# Machine-learning estimates (not first-principles results)

We ran ML-r2SCAN+rVV10 on an isolated Sb impurity in Bi (R3̄m) and found that its enthalpy of solution from the pure element is 0.1 eV.

We ran an ML model of a learned potential on amorphous Ge35Si7Te46Se12 and found that its volumetric mass density is 4.9 g/cm^3.

When YbGaAlSe₂S₂ (212) (P4) is calculated with ML-r2SCAN+rVV10, the ionization potential is 4.2 eV.

When Mg₀.₇Sc₀.₃O₁.₁₅ on top of Si is calculated with ML-r2SCAN with hybrid band edges (remark: a learned potential made the glass; this method failed a lab check), the conduction band offset (CBO, the insulator relative to the semiconductor) is 1.6 eV.

When PbLaMnSnS₆ (P1) is calculated with ML-r2SCAN+U, the me* is 1.6 m0.

When Ti₄TaN₄ (Imma) is calculated with ML-r²SCAN, the resistivity ρ at 300 K is 40 μΩ cm.

When Sr₅La₁₉Bi₃S₂₉ (010) (P1) is calculated with ML-r²SCAN, the γ_surf is 0.6 J m-2.

We ran ML-HSE06 + spin-orbit coupling on the HgₓCd₁₋ₓTe (x = 0.6875)/MgTe heterojunction on CdTe(001) (remark: this method failed a lab check) and found that its CBO (second layer relative to the first layer) is 1.7 eV.